formula  space group  functional  bulk modulus [GPa]
Cu6Nb4Y2O19  #60  ML-r²SCAN+U  161